RbF (100) [Fm3̄m]/MnSe (100) [Fm3̄m] was studied in ML-r²SCAN+rVV10 (remark: this method failed a lab check), where its work of separation equals 0.49 J/m².
Within ML-r²SCAN with HSE06 band edges, GdB2 on c-BN(001) (remark: this method failed a lab check; 4f levels left out) is found to have a barrier height ΦBn of 3.00 eV.
Within ML-r²SCAN, a neutral Ni vacancy defect in Ni₃Ge₂ (P1̄, no. 2) (Ni-rich conditions) is found to have a formation enthalpy of 0.73 eV.
Within ML-r²SCAN with HSE06 band edges, O vacancy in Sc2Mo3O12 (Pbcn) (remark: further charges may be stable) is found to have a (+1/0) donor level above the valence band of 4.11 eV.
Within ML-r²SCAN, NbCr₂ on SiGe (100) is found to have an areal energy density of the interface of 0.55 J/m².
Within ML-r²SCAN, CoSn₆IrPt₈ (Immm, no. 71) is found to have a shear modulus μ of 57 GPa.
bilayer HfNi2Se2 was studied in ML-r²SCAN+rVV10 (remark: this method failed a lab check), where its work of separation equals 0.372 J/m².
Within ML-r²SCAN, RhTa3O10 (Pm) is found to have a formation energy from the elements of -2.42 eV/atom.